Machine-learning estimates for real and hypothetical materials (not calculations):

We ran ML-r²SCAN with HSE06 band edges on a Pr-on-As substitution (Pr_{As}) in TlH2AsO4 (I-42d, No. 122) (in the growth regime where the defect forms most readily) (remark: further charges may be stable) and found that its formation energy at the VBM for charge state +1 is 2.83 eV. When N on S's site in Ir2S3 (Pbcn) (in the growth that favours it most) is calculated with ML-r²SCAN with HSE06 band edges (remark: further charges may be stable), the formation energy at the VBM for charge state +1 is 3.30 eV. We ran ML-r²SCAN with HSE06 band edges on a Ni-on-Mg substitution (Ni_{Mg}) in MgB2O4 (Fdd2, No. 43) (in the growth regime where the defect forms most readily) (remark: further charges may be stable) and found that its formation energy at the VBM for charge state +1 is -1.13 eV. We ran ML-r²SCAN with HSE06 band edges on an interstitial H atom (H_{i}) in SrSi7N10 (Pc, No. 7) (in the growth regime where the defect forms most readily) (remark: further charges may be stable) and found that its formation energy at the VBM for charge state +1 is -1.40 eV. We ran ML-r²SCAN+rVV10 with HSE06 band edges on Sb on the P site (Sb_{P}) in Al4SbP3 (P-43m, No. 215) (in the growth regime where the defect forms most readily) (remark: further charges may be stable) and found that its formation energy at the VBM for charge state +1 is 0.18 eV. We ran ML-r²SCAN with HSE06 band edges on a Se-on-P substitution (Se_{P}) in BeSiSbP (Cc, No. 9) (in the growth regime where the defect forms most readily) (remark: further charges may be stable) and found that its formation energy at the VBM for charge state +1 is 0.32 eV. We ran ML-r²SCAN with HSE06 band edges on As vacancy in Zn2Ge2AsSb3 (C2) (in the growth that favours it most) (remark: further charges may be stable) and found that its formation energy at the VBM for charge state +1 is 1.81 eV. We ran ML-r²SCAN+rVV10 with HSE06 band edges on S on the In site (S_{In}) in In2Bi4S9 (P-3c1, No. 165) (in the growth regime where the defect forms most readily) (remark: further charges may be stable) and found that its formation energy at the VBM for charge state +1 is 1.00 eV. We ran ML-r²SCAN with HSE06 band edges on a Ga-on-O substitution (Ga_{O}) in BeNi2O3 (Imm2, No. 44) (in the growth regime where the defect forms most readily) (remark: further charges may be stable) and found that its formation energy at the VBM for charge state +1 is 3.48 eV. When Be on Ra's site in RaBe3O4 (P-62c) (in the growth that favours it most) is calculated with ML-r²SCAN with HSE06 band edges (remark: further charges may be stable), the formation energy at the VBM for charge state +1 is 1.62 eV. We ran ML-r²SCAN with HSE06 band edges on a Br-on-Se substitution (Br_{Se}) in AlAgSe2 (I-42d, No. 122) (in the growth regime where the defect forms most readily) (remark: further charges may be stable) and found that its formation energy at the VBM for charge state +1 is -0.27 eV. When an Er-on-Ca substitution (Er_{Ca}) in Zn3CaO4 (Cm, No. 8) (in the growth regime where the defect forms most readily) is calculated with ML-r²SCAN with HSE06 band edges (remark: further charges may be stable), the formation energy at the VBM for charge state +1 is -2.65 eV. We ran ML-r²SCAN with HSE06 band edges on an Al-on-Zn substitution (Al_{Zn}) in BeZn3S4 (I-42m, No. 121) (in the growth regime where the defect forms most readily) (remark: further charges may be stable) and found that its formation energy at the VBM for charge state +1 is -2.08 eV. When a Nd-on-Ba substitution (Nd_{Ba}) in TaPaBaO6 (P312, No. 149) (in the growth regime where the defect forms most readily) is calculated with ML-r²SCAN with HSE06 band edges (remark: further charges may be stable), the formation energy at the VBM for charge state +1 is -3.26 eV. We ran ML-r²SCAN with HSE06 band edges on a Sb-on-Sn substitution (Sb_{Sn}) in Sn2Zn2AsP3 (C2, No. 5) (in the growth regime where the defect forms most readily) (remark: further charges may be stable) and found that its formation energy at the VBM for charge state +1 is 0.35 eV. When an interstitial Cu atom (Cu_{i}) in BeS (F-43m, No. 216) (in the growth regime where the defect forms most readily) is calculated with ML-r²SCAN with HSE06 band edges (remark: further charges may be stable), the formation energy at the VBM for charge state +1 is 0.63 eV. When interstitial H in Ba2Y2O5 (C2/m) (in the growth that favours it most) is calculated with ML-r²SCAN with HSE06 band edges (remark: further charges may be stable), the formation energy at the VBM for charge state +1 is -1.66 eV. When Gd on Mg's site in MgGeN2 (Pna21) (in the growth that favours it most) is calculated with ML-r²SCAN with HSE06 band edges (remark: further charges may be stable), the formation energy at the VBM for charge state +1 is -0.96 eV. We ran ML-r²SCAN with HSE06 band edges on a Sn self-interstitial (Sn_{i}) in Sn4CaO9 (C2, No. 5) (in the growth regime where the defect forms most readily) (remark: further charges may be stable) and found that its formation energy at the VBM for charge state +1 is -0.27 eV. We ran ML-r²SCAN with HSE06 band edges on a Sb-on-Pd substitution (Sb_{Pd}) in PtPdCa4BaO9 (Pm, No. 6) (in the growth regime where the defect forms most readily) (remark: further charges may be stable) and found that its formation energy at the VBM for charge state +1 is -1.08 eV. We ran ML-r²SCAN with HSE06 band edges on a P-on-Si substitution (P_{Si}) in CrSi2 (P6_222, No. 180) (in the growth regime where the defect forms most readily) (remark: further charges may be stable) and found that its formation energy at the VBM for charge state +1 is 0.49 eV. We ran ML-r²SCAN with HSE06 band edges on Pd on the U site in tetragonal Li<sub>4</sub>UO<sub>5</sub> (I4/m) (in the growth that favours it most) (remark: further charges may be stable) and found that its formation energy at the VBM for charge state +1 is 2.50 eV. We ran ML-r²SCAN with HSE06 band edges on P on the Sc site (P_{Sc}) in ScPO4 (I4_1/amd, No. 141) (in the growth regime where the defect forms most readily) (remark: further charges may be stable) and found that its formation energy at the VBM for charge state +1 is 0.82 eV. When an interstitial H atom (H_{i}) in BeKPO4 (Pna2_1, No. 33) (in the growth regime where the defect forms most readily) is calculated with ML-r²SCAN with HSE06 band edges (remark: further charges may be stable), the formation energy at the VBM for charge state +1 is -1.82 eV. We ran ML-r²SCAN with HSE06 band edges on an interstitial H atom (H_{i}) in SrSiO3 (C2/c, No. 15) (in the growth regime where the defect forms most readily) (remark: further charges may be stable) and found that its formation energy at the VBM for charge state +1 is -2.13 eV. When a Sb-on-Si substitution (Sb_{Si}) in Ga2SiS (I-42d, No. 122) (in the growth regime where the defect forms most readily) is calculated with ML-r²SCAN with HSE06 band edges (remark: further charges may be stable), the formation energy at the VBM for charge state +1 is -0.13 eV. We ran ML-r²SCAN with HSE06 band edges on an interstitial H atom (H_{i}) in MgCaB14 (Imma, No. 74) (in the growth regime where the defect forms most readily) (remark: further charges may be stable) and found that its formation energy at the VBM for charge state +1 is -0.12 eV. We ran ML-r²SCAN with HSE06 band edges on an interstitial H atom (H_{i}) in CuLa3GeS7 (P6_3, No. 173) (in the growth regime where the defect forms most readily) (remark: further charges may be stable) and found that its formation energy at the VBM for charge state +1 is 0.30 eV. We ran ML-r²SCAN with HSE06 band edges on Mg on the Cu site (Mg_{Cu}) in GaMg2CuSe4 (I-42m, No. 121) (in the growth regime where the defect forms most readily) (remark: further charges may be stable) and found that its formation energy at the VBM for charge state +1 is -1.01 eV. When an Y-on-Ca substitution (Y_{Ca}) in Ca2Ge (Pnma, No. 62) (in the growth regime where the defect forms most readily) is calculated with ML-r²SCAN with HSE06 band edges (remark: further charges may be stable), the formation energy at the VBM for charge state +1 is -0.31 eV. We ran ML-r²SCAN with HSE06 band edges on an interstitial H atom (H_{i}) in BiGaPt2Zr2 (I-42d, No. 122) (in the growth regime where the defect forms most readily) (remark: further charges may be stable) and found that its formation energy at the VBM for charge state +1 is 0.70 eV. We ran ML-r²SCAN with HSE06 band edges on a Cl-on-S substitution (Cl_{S}) in Mo3MgS4 (P-1, No. 2) (in the growth regime where the defect forms most readily) (remark: further charges may be stable) and found that its formation energy at the VBM for charge state +1 is 0.32 eV.